ML-r²SCAN predicts that CaGaF₆ in R3̄ has a small-sphere absorption in water over the 400–700 nm range of 2.99 μm²/μm³. ML-r²SCAN gives PtIn₄Co in I4₁/amd a small-sphere absorption in water over the 400–700 nm range of 15.1 μm²/μm³. ML-r²SCAN predicts that Nb₂MnNi₉ in P4/mmm has a small-sphere absorption in water over the 400–700 nm range of 8.02 μm²/μm³. ML-r²SCAN predicts that WTi₃C₂Sb₂ in P3m1 has a small-sphere absorption in water over the 400–700 nm range of 16.1 μm²/μm³. ML-r²SCAN predicts that Ca₈CoNi₂Ir in P2/m has a small-sphere absorption in water over the 400–700 nm range of 29.0 μm²/μm³. ML-r²SCAN predicts that Zr5ScGa5Sb2Os3 in Cmmm has a small-sphere absorption in water over the 400–700 nm range of 11.1 μm²/μm³. ML-r²SCAN gives Hf₄Sc₆Sn₁₂Sb₃Pt₉ in Pm a small-sphere absorption in water over the 400–700 nm range of 10.8 μm²/μm³. ML-r²SCAN predicts that ScPt5Si2 in Immm has a small-sphere absorption in water over the 400–700 nm range of 13.6 μm²/μm³.